Estimated by a model fitted to DFT

Crystal	Space group	Case	Theory	Result
4H-SiC	P63mc	Ga on Si's site next to interstitial Cr	ML-predicted HSE06	pairing energy (Fermi energy at the valence band edge, positive if bound) 1.18 eV
α-quartz SiO2	#154	O vacancy adjacent to a Se substitutional on O	ML-predicted HSE06	pairing energy ((Se_{O}–V_{O})[2-] from Se_{O}[0] + V_{O}[-] + e⁻, positive if bound) 1.07 eV
theta-Al2O3	-	Zr substitutional on Al adjacent to a Si substitutional on Al	ML-estimated HSE06	pairing energy ((Si_{Al}–Zr_{Al})[+] from Si_{Al}[+] + Zr_{Al}[0], positive if bound) 0.19 eV
ferroelectric orthorhombic HfO2	-	Ta substitutional on Hf adjacent to an Ag substitutional on Hf	surrogate HSE06	pairing energy (Fermi energy at the conduction band edge, positive if bound) -1.45 eV
GaN	-	Ni interstitial adjacent to a Se substitutional on N	estimated HSE06	pairing energy ((Se_{N}–Ni_{i})[+] from Se_{N}[+] + Ni_{i}[0], positive if bound) 0.09 eV